# Neural-network predictions (not calculations)

InTeO3(111) surface in P-1 | ML-DFT (r2SCAN) | ionization potential: 5.64 eV
RbTh2P3 in P-3m1, (0001) surface | ML-r2SCAN+rVV10 | ionization potential: 1.61 eV
aluminum sulfide (Al2S3) in P-3m1, (0001) surface plane | ML-r2SCAN+rVV10 | ionization potential: 7.08 eV
Tl2Bi2O(PO4)2(1-21) surface in P-1 | ML-DFT (r2SCAN) | ionization potential: 5.88 eV
CaPb2S3(001) surface in Immm | ML-r2SCAN+rVV10 | ionization potential: 4.70 eV
lanthanum aluminate (LaAlO3) in Pnma, (101) surface plane | ML-DFT (r2SCAN) | ionization potential: 5.82 eV
CsGaSiO4(10-10) surface in P6_3 | ML-DFT (r2SCAN) | ionization potential: 5.08 eV
BeSnP2(100) surface in P-4m2 | ML-r2SCAN+rVV10 | ionization potential: 5.44 eV
SrSn2Br6(31-1) surface in C2/m | ML-DFT (r2SCAN) | ionization potential: 6.33 eV
Ba2Sr2BeO5(041) surface in Cmcm | ML-DFT (PBEsol) | ionization potential: 3.16 eV
ZnLa2O4(001) surface in I4_1/amd | ML-r2SCAN+U+rVV10 | ionization potential: 4.85 eV
CdLu2O4(001) surface in Pnma | ML-DFT (r2SCAN) | ionization potential: 6.02 eV
Ba4Sb2S(010) surface in Pnma | ML-r2SCAN+rVV10 | ionization potential: 2.99 eV
Gd2Mn2SiGeO10(001) surface in P-1 | ML-DFT (r2SCAN) | ionization potential: 5.71 eV
Sc3BiO6(111) surface in Ia-3 | ML-DFT (r2SCAN) | ionization potential: 5.16 eV
SrMg5MoO9(11-20) surface in P3m1 | ML-DFT (r2SCAN) | ionization potential: 5.42 eV
Al4SbSiTe3(100) surface in C2/m | ML-DFT (r2SCAN) | ionization potential: 4.93 eV
YTeCl(211) surface in P4/nmm | ML-r2SCAN+rVV10 | ionization potential: 5.44 eV
calcium iodide (CaI2) in Ibam, (010) surface plane | ML-r2SCAN+rVV10 | ionization potential: 6.83 eV
PbBr2 in Pbcm, (110) surface | ML-r2SCAN+D4 | ionization potential: 6.92 eV
K2Li2ZnAs2(10-11) surface in R-3m | ML-r2SCAN+rVV10 | ionization potential: 2.79 eV
wolframite-type nickel tungstate(11-1) surface | ML-DFT (r2SCAN) | ionization potential: 7.06 eV
SnN2O2F4 in Pmmn, (010) surface | ML-r2SCAN+rVV10 | ionization potential: 7.72 eV
potassium ruthenate (K2RuO4) in Pnma, (210) surface plane | ML-DFT (r2SCAN) | ionization potential: 4.45 eV